# Values estimated by a neural network for real and hypothetical materials (not simulated directly)

Q: What does ML-r2SCAN+rVV10 give for La14Ni3Sb7Te23 (space group I4/mmm)?
A: The plasma frequency ω_p is 2.88 eV.

Task: estimate the ML-DFT-r2SCAN result for monoclinic ScNb5CoSnRu6 (space group #12).
Answer: plasma frequency ω_p 2.45 eV

Task: estimate the ML-DFT-r2SCAN result for orthorhombic Ti6Si5 (space group #72).
Answer: plasma frequency ω_p 2.22 eV

Task: estimate the ML-r2SCAN+rVV10 result for monoclinic Cu3Sn2Bi2 (space group #12).
Answer: plasma frequency ω_p 5.69 eV